Cu₂InTe₃ [C2/m, #12]; ML-DFT-HSE06; estimated band gap 0.00 eV
MgBe2Se3 [Cc]; ML-GW (G0W0 from r2SCAN); estimated band gap 4.46 eV